Neural-network predictions

We ran ML-DFT-r2SCAN on La4Mg5Co2 (space group P2/m) and found that its bulk modulus B0 is 35.0 GPa.

We ran ML-DFT-r2SCAN on a MgPt electrode on amorphous hafnium oxide (remark: a learned potential made the glass) and found that its unrelaxed W_sep is 2.31 J m⁻².

We ran ML-DFT-r2SCAN on Sm3PrO6 (space group P21/m) and found that its shear modulus is 62 GPa.

When the (001) surface of C15H13N3O3 (space group P-1) is calculated with ML-r²SCAN+rVV10, the E_surf is 0.12 J m⁻².